Formula	Symmetry	System	Functional	Remark	Result
melt-quenched amorphous SiInCaON (19.4 at.% Si, 16.7 at.% In, 2.7 at.% Ca, 50.8 at.% O and 10.4 at.% N)	-	-	ML-r²SCAN+rVV10	a learned potential made the glass	mass density (ρ) 4.50 g/cm^3
Cs3InSb2	No. 20	-	ML-r2SCAN	-	electron band mass 0.32 m₀
melt-quenched amorphous indium tin tungsten aluminum oxide (In0.49Sn0.18W0.17Al0.16O1.845)	-	-	ML-r2SCAN	a learned potential made the glass	static dielectric constant ε_0 14.7
platinum in aluminum at 550 K	-	-	ML-r2SCAN	-	Gibbs free energy of grain boundary segregation -0.57 eV
amorphous Si52Al45Y3 oxynitride with 20% N	-	-	an ML model of a learned potential	-	mass density (ρ) 2.77 g/cm^3
Li4Mn3Si4As2O16	No. 61	-	ML-r²SCAN+U	-	electron band mass 0.64 m₀
melt-quenched amorphous SiTaON (29.8 at.% Si, 4.8 at.% Ta, 53 at.% O and 12.4 at.% N)	-	-	ML-r2SCAN	a learned potential made the glass	form. energy -2.48 eV per atom
Zn3Ga2O6	No. 139	-	ML-r2SCAN	-	electron band mass 0.268 m₀
chalcopyrite GaAlN2	-	Al_Ga + Ga_Al antisite pair, charge: 0	ML-r²SCAN+rVV10	-	site-exchange energy for two neighboring atoms 0.12 eV
Ni(111) in contact with M′-fergusonite-type YTaO4(010)	-	-	ML-r²SCAN+rVV10	this method failed a lab check	work of interfacial separation per unit area 0.92 J/m^2
Sr2Al5Si3	No. 99	-	ML-r2SCAN	-	bulk modulus B 64 GPa
AlP(001) contacted by TaS2	-	-	ML-r²SCAN with HSE06 band edges	this method failed a lab check	electron Schottky barrier 0.70 eV
Nb2Te5(011)	No. 11	-	ML-PBEsol	-	electron work function 4.80 eV
ZnS	No. 216	Li substituting for Zn, optimal growth conditions for forming the defect	ML-r²SCAN with HSE06 band edges	further charges may be stable	defect formation energy at mid-gap -0.18 eV
Y3Mg3CuAuNi	No. 174	-	ML-r2SCAN	-	plasma frequency ω_p 3.70 eV
Y2OS2	No. 129	interstitial H	ML-DD-RSH-CAM	further charges may be stable	E(+/0) - E_VBM 2.23 eV